| crystal | symmetry | method | volume [Å³/atom] |
|---|---|---|---|
| monoclinic Al₂CoPt₈ | No. 12 | ML-r2SCAN | 14.8 |